Estimates, from a fitted model

Columns: ML-estimated volume per atom [Å³ per atom]; ML-estimated coefficient of linear thermal expansion [10⁻⁶/K]; ML-estimated temperature of fusion [K]; ML-estimated heat of formation [eV atom⁻¹]
SmGaPt2 (Fm-3m) is 19.0 12 1700 -0.98
monoclinic AlH₁₂Pb₄NO (P2₁/c) is 14.1 25 460 -0.13
Ba₃La₃Sn₆S₂₀ is 24 14 1300 -1.39
Cu₄FeLuPbS₆ is 18.9 11 1200 -0.75
Ge₁₄As₁₁Pt₈ is 18.7 9 1200 -0.39
Ca₄IrS₆ is 21 14 1600 -1.75
Na₄Bi₃I₁₃O₃₆ is 15.7 25 820 -0.68
GdBe₂Ga₅O₁₁ is 10.8 6.6 1800 -2.65
Rb2LiDyI6 is 41 38 870 -1.65
KV2H6I2As2O10 is 14.5 20 730 -1.44
CeSe2O6 is 15.5 16 990 -1.85
In₂Te₉Rh₁₄ is 18.5 11 1400 -0.36
Lu₄W₄O₁₁ is 12.2 7.6 2100 -2.72
Ba4SbPO is 33 16 1500 -1.66
Ag₃As₀.₇₈Sb₀.₂₂S₃ is 21 17 750 -0.17
orthorhombic germanium antimonide (GeSb) (Pnma) is 27 16 750 -0.02
Te₂AuF₃ is 21 22 630 -1.13
tetragonal Nb₂F₃ (P4/mmm) is 13.8 11 1300 -2.31
K2ZnMo2O8 is 17.3 24 1100 -2.12
HTa₃N₅ is 10.5 6.6 1900 -0.96
Ag₆O₃S₁₀ is 20 18 660 -0.24
Na4Be3V3ClO12 is 13.7 15 1300 -2.54
Al₂Na₂WAg₂S₈ is 23 17 990 -0.93
Sr₃Cu₃As₄O₁₆ is 13.9 9 1400 -1.92
tetragonal Ba₃Y₂O₆ (I4/mmm) is 18.4 12 2100 -3.35
FePH₄BrO₃ is 12.3 18 630 -1.15
BaEu₂PtSe₅ is 26 13 1500 -1.63
LiPH2OF6 is 11.0 30 400 -2.46
Mn₂Mg(OH)₆ is 8.3 16 910 -1.62
Ge₂H₆O is 12.8 25 280 -0.22
CsAuBr₄ is 36 38 570 -0.88
B6H10P is 10.1 31 370 -0.12